YGe3(010) on a CuGaO2(01-12) substrate by ML-r²SCAN+rVV10 with HSE06 band edges (remark: this method failed a lab check) → barrier height Φ_Bn 0.44 eV
Fm-3m LuS(100) on P42/mnm MgSb2O6(101), fit 2 by ML-r²SCAN+rVV10 with HSE06 band edges (remark: this method failed a lab check) → barrier height Φ_Bn -0.20 eV
MnAs(10-10) on a ScAlO3(001) substrate by ML-r²SCAN+rVV10 with HSE06 band edges (remark: this method failed a lab check) → barrier height Φ_Bn 2.87 eV
Sm(0001) on a CaO(100) substrate by ML-r²SCAN+rVV10 with HSE06 band edges (remark: this method failed a lab check; 4f levels left out) → barrier height Φ_Bn 0.91 eV
Pm-3m LaB6(111) on P4/nmm PrOCl(001) by ML-r²SCAN+rVV10 with HSE06 band edges (remark: this method failed a lab check; 4f levels left out) → barrier height Φ_Bn 1.77 eV
HfN(100) on an InSb(110) substrate by ML-r²SCAN+rVV10 with HSE06 band edges (remark: this method failed a lab check) → barrier height Φ_Bn 0.02 eV
ScTe(10-10) on a Bi2Se3(0001) substrate by ML-r²SCAN+rVV10 with HSE06 band edges (remark: this method failed a lab check) → barrier height Φ_Bn -0.96 eV
Bi(01-12) on an Al4CO4(010) substrate by ML-r²SCAN+rVV10 with HSE06 band edges (remark: this method failed a lab check) → barrier height Φ_Bn 1.75 eV